Surrogate-model predictions

Compound	Space group	System	Functional	Binding energy (positive if they attract) (Sc_Hf(-1) + Si_Hf(-1) → Sc_Hf–Si_Hf(-2)) [eV]
monoclinic HfO2	P21/c	Sc on the Hf sublattice directly beside Si occupying one Hf site	ML-predicted HSE06	0.07